- Mn<sub>2</sub>Ti<sub>3</sub>C<sub>5</sub> [R-3m]: ML-DFT-r2SCAN plasma energy ħω_p (r2SCAN) 2.80 eV
- Cu(111)/Ga<sub>2</sub>O<sub>3</sub>(01−12) (corundum type): ML-r2SCAN+rVV10 (remark: this method failed a lab check) ideal work of separation 1.42 J/m2
- PaSr<sub>2</sub>K<sub>3</sub>S<sub>6</sub> [C2/m]: ML-r2SCAN and r2SCAN+rVV10 static relative permittivity 9.6
- a-Ta<sub>0.65</sub>Hf<sub>0.24</sub>Y<sub>0.11</sub>O<sub>x</sub>: ML-r2SCAN with HSE06's shift (remark: a learned potential made the glass; this method failed a lab check) estimated E<sub>Tauc</sub> 4.79 eV
- Cu(111)/Si<sub>3</sub>N<sub>4</sub>(0001) (β-silicon nitride type): ML-r2SCAN+rVV10 (remark: this method failed a lab check) ideal work of separation 1.70 J/m2
- Y<sub>4</sub>Si<sub>4</sub>Sb<sub>7</sub>C<sub>4</sub>N<sub>7</sub> [P1]: ML-DFT-r2SCAN ΔE<sub>f</sub> -0.85 eV atom⁻¹
- AlTa3O9 [C2/c]: ML-DFT-r2SCAN B<sub>0</sub> 39.4 GPa
- Ti2(PO4)3 [C2/c], neutral P vacancy, P-rich: ML-DFT-r2SCAN formation enthalpy 10.60 eV